Estimated by a model fitted to DFT

A15 W(110) on top of cubic LaPb₃(100); estimated r2SCAN+rVV10; work of separation (WoS) 2.79 J/m^2